However they are worded, all statements below give machine-learned estimates of the named method's results, not calculations or measurements. Some random noise has been added.

For the interstitial-to-cluster binding energy of a vacancy decorated with four Ge on adjacent substitutional sites in diamond cubic elemental silicon (Fd-3m) with S at an interstitial site attached (remark: all defects neutral), ML-estimated DFT-HSE06 yields 4.46 eV.
In this work, the Eb (neutral pair from neutral constituents, energy released on pairing) for substitutional Y on the Ge site complexed with an interstitial Ni atom in zinc-blende Si₀.₅Ge₀.₅ (modeled as an ordered alloy) at the ML-estimated DFT-HSE06 level is 2.1 eV.
Based on ML-estimated DFT-HSE06, the E_bind for neutral pair from neutral constituents (positive = bound) for the Se_Ge-Coᵢ complex in diamond-cubic germanium is estimated at 0.9 eV.
ML-estimated DFT-HSE06 binding energy (positive if they attract) (between neutral defects) for a defect pair of substitutional gold and substitutional sulfur in Ge: about 1.6 eV.
For the incremental interstitial binding energy for diamond cubic Si containing an extra vanadium atom between lattice sites attached to a vacancy whose nearest neighbours include four C (remark: all defects neutral), the ML-estimated DFT-HSE06 value is 3.1 eV.
The entry for a monovacancy with two Zn substituted in its first shell in diamond cubic Si (Fd-3m) after capturing an extra Sc atom between lattice sites records the ML-estimated DFT-HSE06 interstitial trapping energy (energy before capture minus energy after, neutral charge states throughout) as about 3.57 eV.
For a system consisting of an interstitial Pt atom added to the vacancy-centred S2V cluster in diamond-cubic germanium (Fd-3m), the ML-estimated DFT-HSE06 attachment energy (one extra neutral interstitial joining a neutral cluster, positive if bound) is 2.6 eV.
In the case of Bi_{Ge}–Be_{Ge} in diamond-cubic Ge, the binding energy for neutral pair from neutral constituents (positive if bound) from ML-estimated DFT-HSE06 is about 1.8 eV.
Entry for a Co_Ge-Ta_i pair in zincblende SiGe (F-43m, alloy with ordered site occupancy): ML-estimated DFT-HSE06 binding energy (positive if they attract) (between neutral defects) = 2.16 eV.
This section concerns the vacancy-centred BInV cluster in diamond cubic Si (Fd-3m) (remark: all defects neutral), whose total binding energy in ML-estimated DFT-HSE06 is 2.83 eV.
ML-estimated DFT-HSE06 predicts the E_b (positive means attraction) for neutral pair from neutral constituents for Br on Ge's site next to interstitial N in zinc-blende SiGe (F-43m, an ordered alloy) to be about 2.7 eV.
The ML-estimated DFT-HSE06 data give the attachment energy (one extra neutral interstitial joining a neutral cluster, positive if bound) for the Se3V cluster in diamond cubic Si (Fd-3m) with the Co_i defect attached as 1.79 eV.
Method: ML-estimated DFT-HSE06; property: sequential binding energy (energy with which the preformed neutral cluster holds one further neutral interstitial); structure: the Nb interstitial added to a dopant-vacancy complex of composition Sn2V in Ge; value: 2.50 eV.
Within ML-estimated DFT-HSE06, the binding energy (positive if they attract) (between neutral defects) for the Ga_Si–Zr_i complex in zinc-blende Si0.5Ge0.5 (F-43m, #216, ordered mixed crystal) comes to 1.57 eV.
[ML-estimated DFT-HSE06] The association energy (neutral pair from neutral constituents, positive if bound) for a titanium–aluminum defect pair (Ti<sub>i</sub>–Al<sub>Ge</sub>) in α-Ge is 1.6 eV.
With the ML-estimated DFT-HSE06 functional, the interstitial-to-cluster binding energy for the defect in Ge made by adding interstitial Zr to a single Te2V defect (remark: all defects neutral) works out to 2.0 eV.
This section concerns Cl on Si's site next to interstitial Zn in diamond cubic Si (Fd-3m), whose E_bind (neutral pair from neutral constituents, positive means attraction) in ML-estimated DFT-HSE06 is 2.57 eV.
